Properties predicted by machine learning for known or invented materials (not first-principles results)

Zr5Ga2Si3Ir2Pd15 in R3m by ML-r2SCAN -> plasma frequency 2.44 eV
ordered Ba0.5Ca0.5YAs2Pd5 in Pm by ML-r2SCAN -> plasma frequency 2.60 eV
Pd2TiIn3 in P4/mmm by ML-r2SCAN -> plasma frequency 3.80 eV
scandium monophosphide in Pmma by ML-r2SCAN, from the Fermi surface -> mean plasma frequency 2.31 eV
CrGaV in P3m1 by ML-r2SCAN -> plasma frequency 2.43 eV
RhPtBe2 in Fm-3m by ML-r2SCAN -> plasma frequency 7.07 eV
Co4FeTa5 in P4/mmm by ML-r2SCAN -> plasma frequency 3.97 eV
Au2CuLa3 in Cmmm by ML-r2SCAN -> plasma frequency 4.75 eV
Cu2Nb3Ti2 in I4/mmm by ML-r2SCAN -> plasma frequency 4.31 eV
CaMgNi2 in P4/mmm by ML-r2SCAN -> plasma frequency 4.69 eV
Al3Ir4La4Si2Sr in P21/m by ML-r2SCAN -> plasma frequency 2.31 eV
FePt4 in R-3m by ML-r2SCAN -> plasma frequency 6.77 eV
NbRh9Y2 in P4/mmm by ML-r2SCAN -> plasma frequency 5.01 eV
AsBiSe in C2/m by ML-r2SCAN -> plasma frequency 1.42 eV
ZnPdFe4 in C2/m by ML-r2SCAN -> plasma frequency 5.99 eV
AlAs2Sr in Amm2 by ML-r2SCAN -> plasma frequency 3.87 eV
La2Ni4Ga3Cu in P-4m2 by ML-r2SCAN -> plasma frequency 3.97 eV
CrGePdTi in F-43m by ML-r2SCAN -> plasma frequency 2.34 eV
Ir2YZr3 in Fd-3m by ML-r2SCAN -> plasma frequency 2.03 eV
Cu2GaGe6Th4 in Cmmm by ML-r2SCAN -> plasma frequency 2.84 eV
AgHg3Pd4 in P4/mmm by ML-r2SCAN -> plasma frequency 5.87 eV
MgCu2Ir in P4/mmm by ML-r2SCAN -> plasma frequency 5.51 eV
LaRhBi in P63/mmc by ML-r2SCAN -> plasma frequency 3.65 eV
O20Sn3Ta7 in Cc by ML-r2SCAN -> plasma frequency 1.02 eV